Machine-learning estimates, not calculations

According to estimated r2SCAN+rVV10, cubic YSe (100) grown on wurtzite CuI (101̄0) (remark: this method failed a lab check: work of separation) has an ideal work of separation (W_sep) of 0.54 J/m².
At the estimated r2SCAN+rVV10 level, cubic TiRu (100) grown on antifluorite K₂Te (111) (remark: this method failed a lab check: work of separation) shows an ideal work of separation (W_sep) of 1.03 J/m².
At the estimated r2SCAN+rVV10 level, tetragonal Ta₂B (101) grown on tetragonal NbAs (103) shows an ideal work of separation (W_sep) of 3.45 J/m².
According to estimated r2SCAN+rVV10, P63/mmc Hf(0001) on P6/mmm SrPd5(10-10) has an ideal work of separation (W_sep) of 5.04 J/m².